## InAsP (43.75% P)/ZnCdSe (37.5% Zn) heterostructure, coherently strained to (110)-oriented InP
ML-HSE06 + SOC results
remark: this method failed a lab check
CBM of the second layer relative to the first layer: 0.09 eV

## In0.0625Ga0.9375N/Al0.5Ga0.5N on ZnO(0001)
ML-HSE06 + SOC results
remark: this method failed a lab check
VBM of the first layer relative to the second layer: 0.27 eV

## MgInF6 [Fm-3m]
ML-r2SCAN results
estimated electronic band gap: 0.00 eV

## Sr2MgZn3Ge4 [P-4m2]
ML-r2SCAN results
enthalpy of formation: -0.43 eV per atom